Task: estimate the ML-r²SCAN+rVV10 result for monolayer PtSe2 on Sc(0001).
Answer: unrelaxed work of separation 3.81 J/m²

Task: estimate the ML-DFT-r2SCAN result for a (0 8 1) slab of Ta₃Nb₂B₆ (#65).
Answer: surface energy 3.18 J/m2

Q: What does ML-r²SCAN+rVV10 with HSE06 band edges give for the Ba₂ZnBi₂ (010) (Ibam)/PbTiO₃ (100) (P4mm) heterojunction, fit 2?
A: The valence offset (film less substrate) is 3.01 eV.

Task: estimate the ML-r²SCAN with HSE06 band edges result for an O vacancy in Be₂CON₂ (#186) (growth conditions giving the lowest defect formation energy) (remark: further charges may be stable).
Answer: formation energy with Fermi level in mid gap 3.17 eV

Q: What does ML-DFT-r2SCAN give for CaHf₄Se₈ (#166)?
A: The shear modulus is 30.0 GPa.

Task: estimate the ML-DFT-HSE06 result for C₈H₁₂Cl₂O₃ (#4).
Answer: estimated band gap 5.91 eV

Q: What does ML-DFT-r2SCAN give for Hf₅V₅N₉ (#164)?
A: The formation energy is -1.55 eV/atom.

Task: estimate the ML-DFT-HSE06 result for a (0 1 0) slab of Ag₂MnCr₂Se₆ (#12) (from the bulk band edges).
Answer: ionization energy 5.47 eV

Q: What does ML-DFT-r2SCAN give for Tm₂Hf₂O₇ (#12)?
A: The electronic permittivity is 3.43.

Q: What does an ML model of a dielectric-dependent hybrid + SOC give for Sr0.5Pb0.5ZrO3/BaHf0.75Sn0.25O3 on SrTiO3(001) (remark: this method failed a lab check)?
A: The hole barrier from the first layer into the second is 1.47 eV.

Task: estimate the ML-DFT-r2SCAN result for YC₂ on H-terminated diamond (110).
Answer: interface energy 0.29 J/m²

Task: estimate the ML-DFT-r2SCAN result for Li₁₂MnO₇ (#166).
Answer: formation energy -1.94 eV/atom

Task: estimate the ML-DFT-r2SCAN result for BaHfGe₂ (#11).
Answer: estimated band gap 0.00 eV

Q: What does ML-DFT-HSE06 give for interstitial F in BaInF5 (P21/c) (remark: further charges may be stable)?
A: The transition level above valence band (+1/0) is 1.07 eV.

Task: estimate the ML-r²SCAN+U, with HSE06's ε∞ result for FeSbO4 (P21212).
Answer: static dielectric constant 16.0

Q: What does ML-DFT-r2SCAN give for Sr₃Ge₂ (#167)?
A: The bulk modulus is 31.9 GPa.

Q: What does ML-HSE06 + SOC give for an InP₁₋ₓSbₓ (x = 0.875)/In₀.₄₃₇₅Al₀.₅₆₂₅As₀.₁₂₅Sb₀.₈₇₅ heterostructure (substrate: GaSb(001)) (remark: this method failed a lab check)?
A: The hole barrier from the first layer into the second is 0.37 eV.

Task: estimate the ML-DFT-r2SCAN result for Mg4Mn6Cu13Si6 (I4/mmm).
Answer: shear modulus 59 GPa

Q: What does ML-RPBE give for a (1 0 0) slab of NbWCo₂ (#11)?
A: The adsorption energy of C by RPBE is 1.45 eV.

Q: What does ML-DFT-r2SCAN give for Sm₂MgHfO₆ (#14)?
A: The static dielectric constant is 21.0.

Q: What does ML-DFT-r2SCAN give for Ba₂EuVO₆ (#15) (temperature: 300 K)?
A: The isotopically pure lattice thermal conductivity is 1.20 W/(m K).

Task: estimate the ML-r²SCAN on a learned potential's paths result for migration of the Ga interstitial in CaAuGa (#62) (path: the easiest).
Answer: migration barrier 0.52 eV

Q: What does ML-r²SCAN+U give for a neutral O vacancy in TiV₂O₄ (#227) (oxygen chemical potential at its upper limit)?
A: The formation energy is 6.42 eV.

Task: estimate the ML-DFT-r2SCAN result for a (0 1 0) slab of BiPaO₄ (#2).
Answer: surface energy 0.65 J/m2

Q: What does ML-DFT-r2SCAN give for ScZr₈Cr₇Ni₁₆ (#2)?
A: The bulk modulus is 149 GPa.

Q: What does ML-DFT-r2SCAN give for HgCdOSe (Pca21)?
A: The estimated band gap is 0.00 eV.

Q: What does ML-r²SCAN+rVV10 with HSE06 band edges give for a Sn-on-Sb substitution in YSbSe₃ (#11) (remark: further charges may be stable)?
A: The transition level above valence band (0/-1) is 0.29 eV.

Task: estimate the ML-r²SCAN+rVV10 result for C₁₄H₂₀O₃ (#2).
Answer: hole mass 11.3 m_e

Q: What does ML-DFT-r2SCAN give for W on AlP (001)?
A: The interface energy is 1.98 J/m².

Task: estimate the ML-r²SCAN+rVV10 with HSE06 band edges result for a Hf (101̄1) (P6₃/mmc)/MoS₂ (0001) (R3m) stack (remark: this method failed a lab check).
Answer: electron barrier 0.66 eV

Task: estimate the ML-r²SCAN+rVV10 result for LaMg₂ (111) (Fd3̄m) covered by Ti₂C (100) (Fd3̄m) (remark: this method failed a lab check).
Answer: work of separation 2.24 J/m²

Task: estimate the ML-DFT-r2SCAN result for amorphous W36Y35Ag29 oxide (remark: a learned potential made the glass).
Answer: static dielectric constant 16.3